Calculated results with some random noise added

monoclinic HfO2, tin at a hafnium site paired with zirconium replacing a hafnium atom by approximate HSE06 => binding energy, neutral complex from neutral partners 0.38 eV
α-quartz SiO2, P_Si-V_O complex by approximate HSE06 => ε(+1/0) measured down from the conduction band edge 2.5 eV
alpha-Al2O3, nearest-neighbour configuration of the Cl_O substitutional defect and La on the Al sublattice by approximate HSE06 => binding energy (positive if they attract) (between neutral defects) 0.6 eV
cubic BN, Al(i)(+1) by approximate HSE06 (remark: At the highest saddle the closed shell isn't the lowest electronic state) => long-range migration barrier (in all three dimensions) 4.19 eV
4H-SiC in P63mc, F substituting for C paired with Sc in place of one Si atom by approximate HSE06 => energy released by the reaction F_C(0) + Sc_Si(-1) → F_C–Sc_Si(-1) 2.21 eV
monoclinic ZrO2 in P21/c, fluorine atom occupying an oxygen site next to fluorine on the oxygen site by approximate HSE06 => binding energy at E_F = mid-gap -0.13 eV
wurtzite GaN, Li on Ga's site next to P on N's site by approximate HSE06 (remark: Li_Ga–P_N can rearrange into a lower defect) => energy released by the reaction Li_Ga(-2) + P_N(0) → Li_Ga–P_N(-2) -0.25 eV
HfSiO4 in I41/amd, one Si atom in place of a host Hf atom immediately neighbouring substitutional La on the Hf site by approximate HSE06 (remark: the host may rearrange around La_Hf–Si_Hf(+1)) => ε(+1/0) − E_V 0.84 eV
wurtzite AlN, complex of Be on the Al sublattice and C substituting for N at nearest-neighbour separation by approximate HSE06 (remark: Be_Al–C_N(+4) may not be converged; C_N(+4) may not be converged) => stabilization energy of the pair in Be_Al(0) + C_N(+4) → Be_Al–C_N(+4) 3.81 eV
c-Si, Bi on Si's site next to Ga on Si's site by approximate HSE06 => stabilization energy of the pair in Bi_Si(+1) + Ga_Si(-1) → Bi_Si–Ga_Si(0) 0.47 eV